Machine-learning estimates for possibly hypothetical materials (not first-principles results).

When Hf8Mn8InSb4 in P-3, no. 147 is calculated with ML-r2SCAN, the wavelength (dip in reflectance) is 468 nm.

When NiSc6S6 in R-3, no. 148 is calculated with ML-r2SCAN+rVV10, the wavelength (dip in reflectance) is 451 nm.

We ran ML-r2SCAN on Sc3GeC in Pm-3m and found that its wavelength (dip in reflectance) is 463 nm.

When Np10As2Se4S5 in P6_3/mmc, no. 194 is calculated with ML-r2SCAN, the wavelength (dip in reflectance) is 483 nm.

We ran ML-r2SCAN on Y2Mg2Hf in I4/mmm, no. 139 and found that its wavelength (dip in reflectance) is 496 nm.

When La5PdSe4 in I4/mmm, no. 139 is calculated with ML-r2SCAN+rVV10, the wavelength (dip in reflectance) is 496 nm.

When HfZrSc12In2 in P6/mmm, no. 191 is calculated with ML-r2SCAN, the wavelength (dip in reflectance) is 491 nm.

We ran ML-r2SCAN on LaMg2Zn2Sn2 in R-3m, no. 166 and found that its wavelength (dip in reflectance) is 546 nm.

When Th2NiRu3 in Fmmm, no. 69 is calculated with ML-r2SCAN, the wavelength (dip in reflectance) is 490 nm.

We ran ML-r2SCAN+rVV10 on KAlN in C2/m and found that its wavelength (dip in reflectance) is 521 nm.

When LaTiSi in P4/nmm, no. 129 is calculated with ML-r2SCAN, the wavelength (dip in reflectance) is 584 nm.

When Er2CuCo2Si in Fmmm is calculated with ML-r2SCAN, the wavelength (dip in reflectance) is 468 nm.

We ran ML-r2SCAN on Y4Ir5Zn in C2/m and found that its wavelength (dip in reflectance) is 443 nm.

When HoCoSi2 in Cmcm, no. 63 is calculated with ML-r2SCAN, the wavelength (dip in reflectance) is 541 nm.

We ran ML-r2SCAN on Ac9Y5Ni2AsOs3 in P4mm, no. 99 and found that its wavelength (dip in reflectance) is 493 nm.